Surrogate-model predictions for possibly hypothetical materials (not calculations).

We ran ML-r2SCAN+rVV10 on Ta₂O₅-SiO₂ glass (molar ratio 78.6:21.4) (remark: a learned potential made the glass) and found that its Young's modulus is 88 GPa.
We ran ML-r2SCAN+rVV10 with HSE06 band edges on β-gallia-type Ga₂O₃(010) with a Na(110) overlayer and found that its electron barrier is 0.6 eV.
When GeO₂-HfO₂-SiO₂-Bi₂O₃ glass (molar ratio 58.5:22.3:12.8:6.4) is calculated with ML-r2SCAN with HSE06's shift (remark: a learned potential made the glass; this method failed a lab check), the estimated Tauc gap is 4.8 eV.
When In0.1875Al0.75Ga0.0625As/In0.125Al0.875As on GaAs(001) is calculated with ML-HSE06+SOC (remark: this method failed a lab check), the electron barrier from the first layer into the second is -0.1 eV.